Estimated by a model fitted to DFT

ML-estimated r2SCAN+rVV10 predicts that PdCoO2 (01-12) on AcH2 (110) has a work of separation of 2.26 J/m². ML-estimated r2SCAN+rVV10 gives VH2 (110) on Ta3B2 (100) a work of separation of 3.9 J/m². ML-estimated r2SCAN+rVV10 predicts that HfSi2 (101) covered by Na (110) (remark: this method has passed no lab check, and failed one on pairs that react) has a work of separation of 1.12 J/m². ML-estimated r2SCAN+rVV10 gives Pd3Sn (111) on TeO3 (0001) (remark: this method failed a lab check: work of separation) a work of separation of 2.48 J/m². ML-estimated r2SCAN+rVV10 gives NiGe (101) on TaN (11-20) (P-6m2) a work of separation of 3.21 J/m². ML-estimated r2SCAN+rVV10 gives cubic GeTe (100) on TlBiTe2 (10-14) a work of separation of 0.5 J/m². ML-estimated r2SCAN+rVV10 gives TbTe (100) on NiCl2 (0001) (remark: this method failed a lab check: work of separation) a work of separation of 0.51 J/m². ML-estimated r2SCAN+rVV10 predicts that CsS (010) on AlPO4 (0001) has a work of separation of 1.3 J/m². ML-estimated r2SCAN+rVV10 gives FePt (001) on Cr5B3 (101) a work of separation of 5.78 J/m². ML-estimated r2SCAN+rVV10 gives Fm-3m Cu(110) on Pm-3m TmIn3(110) a work of separation of 2.55 J/m². ML-estimated r2SCAN+rVV10 gives Cr2AlC (0001) on Sn (100) a work of separation of 3.23 J/m². ML-estimated r2SCAN+rVV10 predicts that Pnma Ni2Ge(001) on P4/nmm Ta2Se(001) has a work of separation of 1.33 J/m². ML-estimated r2SCAN+rVV10 predicts that Ta2Si (112) covered by Ni (111) (remark: this method has passed no lab check, and failed one on pairs that react) has a work of separation of 4.67 J/m². ML-estimated r2SCAN+rVV10 gives Os(0001) on HfGeO4(112) (scheelite structure) (remark: this method failed a lab check: a work of adhesion's change between two substrates) a work of separation of 1.99 J/m². ML-estimated r2SCAN+rVV10 gives Cmcm LaRh(010) on P21/m HfTe3(001) a work of separation of 1.5 J/m². ML-estimated r2SCAN+rVV10 gives CaWO4 (101) on Sm2O2S (0001) a work of separation of 1.03 J/m². ML-estimated r2SCAN+rVV10 predicts that Im-3m Fe(110) on P4/nmm LaOCl(001) (remark: this method failed a lab check: work of separation) has a work of separation of 0.56 J/m². ML-estimated r2SCAN+rVV10 predicts that Ti6O (10-10) on HfGeO4 (001) (remark: this method failed a lab check: work of separation) has a work of separation of 3.66 J/m². ML-estimated r2SCAN+rVV10 predicts that Ta2C (0001) on Ti2GaC (0001) has a work of separation of 5.61 J/m². ML-estimated r2SCAN+rVV10 predicts that NiSi (011) on HfH2 (112) has a work of separation of 3.41 J/m². ML-estimated r2SCAN+rVV10 gives Cu(111) on TiSi(110) (FeB structure) (remark: this method has passed no lab check, and failed one on pairs that react) a work of separation of 2.71 J/m². ML-estimated r2SCAN+rVV10 gives TbMg (110) on 4H SiC (10-10) (remark: this method failed a lab check: work of separation) a work of separation of 3.21 J/m². ML-estimated r2SCAN+rVV10 predicts that Nb (110) on PdHg (110) has a work of separation of 3.18 J/m². ML-estimated r2SCAN+rVV10 gives PdSb2 (110) on Nb3Au (110) a work of separation of 3.38 J/m².